Machine-learning estimates, not calculations

crystal	symmetry	system	method	result
4H-silicon carbide	P6₃mc	F–Be complex (F(C)–Beᵢ)	surrogate HSE06	pairing energy (> 0 is attractive) for F(C)⁻¹ + Beᵢ⁰ -> (F(C)–Beᵢ)⁻¹ 2.37 eV
zinc-blende ZnS	F-43m	Sr–vacancy complex (Sr(Zn)–Va(Zn))	surrogate HSE06	pairing energy (> 0 is attractive) for Fermi energy at the valence band edge 0.75 eV
α-quartz SiO2	P3221	Hf on Si's site next to interstitial Be	ML-estimated HSE06	pairing energy (> 0 is attractive) for Hf(Si)⁰ + Beᵢ⁺² -> (Hf(Si)–Beᵢ)⁺² 0.35 eV
BN	F-43m	vacancy of N next to interstitial Co	surrogate HSE06	pairing energy (> 0 is attractive) for Fermi energy at the conduction band edge 4.12 eV
rutile TiO2	P42/mnm	Se on O's site next to interstitial C	ML-estimated HSE06	pairing energy (> 0 is attractive) for Se(O)⁰ + Cᵢ⁻¹ -> (Se(O)–Cᵢ)⁻¹ 0.1 eV
aluminum nitride	-	Ca–Sn complex (Ca(Al)–Sn(Al))	ML-predicted HSE06	pairing energy (> 0 is attractive) for Fermi energy at the valence band edge -0.2 eV
2H-molybdenum disulfide	-	Be–Be complex (Be(Mo)–Be(Mo))	ML-HSE06	pairing energy (> 0 is attractive) for Be(Mo)⁻² + Be(Mo)⁻¹ -> (Be(Mo)–Be(Mo))⁻³ 0.3 eV
monoclinic InGaZnO4	P2/m, No. 10	K-for-Zn substitution next to a Sb-for-Ga substitution, ordered mixed crystal	ML-predicted HSE06	pairing energy (> 0 is attractive) for neutral pair from neutral constituents 2.98 eV
gallium nitride	-	In–vacancy complex (In(Ga)–Va(Ga))	surrogate HSE06	pairing energy (> 0 is attractive) for In(Ga)⁰ + Va(Ga)⁻² -> (In(Ga)–Va(Ga))⁻² 0.12 eV
monoclinic hafnium oxide	P2₁/c	F–Nb complex (F(O)–Nb(Hf))	ML-predicted HSE06	pairing energy (> 0 is attractive) for Fermi energy at mid-gap -0.31 eV
magnesium oxide	-	Li–Se complex (Li(Mg)–Se(O))	estimated HSE06	pairing energy (> 0 is attractive) for neutral pair from neutral constituents 1.86 eV
silicon	-	Li–Na complex (Liᵢ–Naᵢ)	ML-HSE06	pairing energy (> 0 is attractive) for Liᵢ⁺¹ + Naᵢ⁺¹ -> (Liᵢ–Naᵢ)⁺² -0.33 eV
rhombohedral lanthanum aluminate	R-3c	F–Cu complex (F(O)–Cuᵢ)	ML-predicted HSE06	pairing energy (> 0 is attractive) for F(O)⁺¹ + Cuᵢ⁺³ -> (F(O)–Cuᵢ)⁺⁴ -0.47 eV
α-quartz GeO2	P3121	Y on Ge's site next to interstitial Ni	ML-predicted HSE06	pairing energy (> 0 is attractive) for neutral pair from neutral constituents 2.43 eV
zinc-blende Si₀.₅Ge₀.₅	F-43m	Au–La complex (Au(Si)–La(Ge)), alloy with ordered site occupancy	ML-HSE06	pairing energy (> 0 is attractive) for Au(Si)⁰ + La(Ge)⁰ -> (Au(Si)–La(Ge))⁰ 1.31 eV
cubic calcium fluoride	Fm-3m	In–Na complex (In(Ca)–Naᵢ)	estimated HSE06	pairing energy (> 0 is attractive) for neutral pair from neutral constituents 2.41 eV